Rough figures, taken from calculations and perturbed at random.

When the tin impurity occupying silicon site 1 in plane 4, surrounded by 4 Si, at an amorphous Ti<sub>0.50</sub>Si<sub>0.50</sub> contact on silicon (sample 14) is treated with approximate HSE06 + spin-orbit coupling, the change in electron barrier height (ΔΦ<sub>B</sub>,n) is about 0.0 eV.
The value we adopt for the approximate r2SCAN (VASP, relaxed, k points: 4) change in electron barrier height (ΔΦ<sub>B</sub>,n) of P for Si in plane 1 (site 3, with 6 Ti and 2 Si as neighbours) at a contact of amorphous Ti0.50Si0.50 on Si, sample 11 is about 0.05 eV.
The approximate r2SCAN value of the highest saddle-point energy for solute jumps for vacancy-assisted diffusion of substitutional Ta on Ti sites in hcp Ti is 0.36 eV.
For V<sub>S</sub> in zinc-blende ZnS, the (0/+2) charge transition level above the VBM at the approximate r2SCAN level of theory is about 0.93 eV.
At the approximate HSE06 level, the association energy (Fermi level in the middle of the gap, positive if bound) for N<sub>O</sub>-N<sub>O</sub> in anatase (TiO<sub>2</sub>) (remark: a level of N_O–N_O may be missing) is about 2.12 eV.
Within approximate HSE06 + spin-orbit coupling, the valence band offset (first layer relative to the second layer) for Ge/Si0.25Ge0.71875Sn0.03125 on Ge(001) comes to 0.07 eV.
For the metastable (-2/-1) charge transition level below the CBM of Ti<sub>Si</sub>-Ge<sub>Si</sub> in β-Si<sub>3</sub>N<sub>4</sub>, approximate HSE06 yields 0.41 eV.
Note on the InAsP (56.25% P)–In<sub>0.3125</sub>Ga<sub>0.6875</sub>As<sub>0.4375</sub>Sb<sub>0.5625</sub> heterointerface, strained to InAs<sub>0.4375</sub>P<sub>0.5625</sub> (001): conduction band offset (second layer relative to the first layer) with approximate HSE06 + spin-orbit coupling is 0.09 eV.
Q: What is the approximate r2SCAN free energy change per solute atom on segregation from the bulk to grain boundaries for Cu solute in hcp Co at 600 K? A: 0.03 eV.
